Formula	Symmetry	Case	Method	Remark	Result
melt-quenched amorphous Te₇₃Zn₂₀Se₇	-	-	ML-r2SCAN+rVV10	a learned potential made the glass	dens. 5.5 g/cc
cadmium titanium nitride CdTi₆N₄	Cmcm, #63	-	ML-r2SCAN+rVV10	-	plasma frequency ωp 2.8 eV
ordered Ga₀.₂₅Al₁.₇₅O₃	R3̄, #148	As substitutional on Ga	an ML model of the study of a defect (r2SCAN, against HSE06's band edges, with one trapped carrier's self-interaction removed)	further charges may be stable	ΔHf of the defect at EF = E_VBM + Eg/2 in its most favorable growth limit 2.7 eV
Nb₂V₃Mo₃ intermetallic	Immm, #71	-	ML-r2SCAN	-	shear modulus of elasticity 57 GPa